Task: estimate the ML-r2SCAN+rVV10 result for amorphous La63Hf29Bi8 oxide (remark: a learned potential made the glass).
Answer: E_form -3.55 eV/atom

Q: What does ML-r2SCAN+rVV10 give for amorphous Al58Ta42 oxide (remark: a learned potential made the glass)?
A: The E_form is -3.11 eV/atom.

Q: What does ML-r2SCAN+rVV10 give for 48In2O3·40ZrO2·12Ga2O3 glass (remark: a learned potential made the glass)?
A: The E_form is -2.32 eV/atom.

Q: What does ML-r2SCAN+rVV10 give for Si16B25N36H23 glass (at.%, 2.786 g/cc) (remark: a learned potential made the glass)?
A: The E_form is -0.60 eV/atom.

Q: What does ML-r2SCAN+rVV10 give for amorphous W–B–O–N (24.3 at.% W, 6.8 at.% B, 40.7 at.% O and 28.3 at.% N) (remark: a learned potential made the glass)?
A: The E_form is -1.59 eV/atom.

Task: estimate the ML-r2SCAN+rVV10 result for amorphous In81As13Al6 oxide (remark: a learned potential made the glass).
Answer: E_form -1.87 eV/atom

Task: estimate the ML-r2SCAN+rVV10 result for 72.8SiO2·18.5B2O3·4.9Al2O3·3.7CaO glass (remark: a learned potential made the glass).
Answer: E_form -2.87 eV/atom

Q: What does ML-r2SCAN+rVV10 give for 48HfO2·44SiO2·8SrO glass (remark: a learned potential made the glass)?
A: The E_form is -3.35 eV/atom.

Task: estimate the ML-r2SCAN+rVV10 result for Ga58Ge6Te36 glass (remark: a learned potential made the glass).
Answer: E_form -0.16 eV/atom

Q: What does ML-r2SCAN+rVV10 give for Te0.83Al0.17O1.101N0.542 glass (remark: a learned potential made the glass)?
A: The E_form is -1.02 eV/atom.

Q: What does ML-r2SCAN+rVV10 give for amorphous In21Te65Se14 (remark: a learned potential made the glass)?
A: The E_form is -0.16 eV/atom.

Q: What does ML-r2SCAN+rVV10 give for amorphous La69Hf18Bi13 oxide (remark: a learned potential made the glass)?
A: The E_form is -3.40 eV/atom.

Q: What does ML-r2SCAN+rVV10 give for 69.3ZnO·13.6B2O3·17WO3 glass (remark: a learned potential made the glass)?
A: The E_form is -1.99 eV/atom.

Q: What does ML-r²SCAN give for non-crystalline Mg61Fe34Nb5 (remark: a learned potential made the glass)?
A: The E_form is 0.16 eV/atom.

Q: What does ML-r2SCAN+rVV10 give for 40.8Al2O3·33.8SnO2·25.4SiO2 glass (remark: a learned potential made the glass)?
A: The E_form is -2.73 eV/atom.

Q: What does ML-r2SCAN+rVV10 give for amorphous P95Al5 oxynitride with 14% N (remark: a learned potential made the glass)?
A: The E_form is -2.15 eV/atom.

Task: estimate the ML-r²SCAN result for amorphous Si57B11Ta22Cr10 (remark: a learned potential made the glass).
Answer: E_form 0.02 eV/atom

Task: estimate the ML-r2SCAN+rVV10 result for Si44P56 glass (2.572 g/cc) (remark: a learned potential made the glass).
Answer: E_form 0.10 eV/atom

Task: estimate the ML-r2SCAN+rVV10 result for amorphous Au59Si16Ag17Nb8 oxide (remark: a learned potential made the glass).
Answer: E_form -1.37 eV/atom

Q: What does ML-r2SCAN+rVV10 give for amorphous Sn54Ge27In14Hf5 oxide (remark: a learned potential made the glass)?
A: The E_form is -1.83 eV/atom.

Task: estimate the ML-r2SCAN+rVV10 result for 77.3TiO2·22.7Y2O3 glass (remark: a learned potential made the glass).
Answer: E_form -3.56 eV/atom

Task: estimate the ML-r2SCAN+rVV10 result for amorphous Al52Mg42La6 oxide (remark: a learned potential made the glass).
Answer: E_form -3.16 eV/atom

Task: estimate the ML-r2SCAN+rVV10 result for Ta43La23Se34 glass (remark: a learned potential made the glass).
Answer: E_form -0.87 eV/atom

Q: What does ML-r2SCAN+rVV10 give for Si0.73Al0.27O0.266N1.066 glass (remark: a learned potential made the glass)?
A: The E_form is -1.48 eV/atom.